ML-HSE06+D3 gives N3Ir3F3 (R-3, no. 148) a predicted Eg of 0.78 eV.
ML-r2SCAN+U predicts that NiP5O14 (P2_1/c, no. 14) has a hole eff. mass of 11.5 mₑ.
ML-r²SCAN predicts that TbB3O6 (Pca21) has a hole eff. mass of 4.6 mₑ.
ML-r2SCAN+rVV10 predicts that amorphous Si33H51W16 at 1.954 g/cm³ (remark: a learned potential made the glass) has an energy of formation from the elements of 0.10 eV atom⁻¹.
ML-r²SCAN predicts that Al3Si8 (Pm-3m, no. 221) has a rigidity modulus of 31.0 GPa.
ML-TASK gives Na5Hf7Ag2O20 (C2/m, no. 12) a predicted Eg of 0.79 eV.
ML-r2SCAN with hybrid band edges gives SiGe covered by a-PN (remark: a learned potential made the glass; this method failed a lab check) a CBO (PN relative to SiGe) of 1.82 eV.
ML-r2SCAN+rVV10 predicts that amorphous Co57Sr30Zr13 oxide (remark: a learned potential made the glass) has a Young's modulus of 73 GPa.
ML-r²SCAN predicts that the (010) surface of U5Ge4 (Pnma) has a WF of 3.92 eV.
ML-r²SCAN predicts that a single Zn ↔ N site swap in Zn3BN3 (P2_13, no. 198) (charge: 0) has a formation energy of a close antisite pair of 5.65 eV.
ML-r²SCAN gives CuTi on a-HfSiO4 (remark: a learned potential made the glass) an unrelaxed interfacial separation energy per unit area of 2.28 J/m^2.
ML-r²SCAN gives crystalline Ti3MoN4 on amorphous HfO2 (remark: a learned potential made the glass; this method failed a lab check) an effective work function of 3.76 eV.